Machine-learning estimates for materials that may not exist:

Calculations on the neutral point defect V_Sn in orthorhombic P₂Au₂Sn₃ in Cmcm (Sn-rich) with ML-r²SCAN+rVV10 yield an energy of formation of 0.93 eV.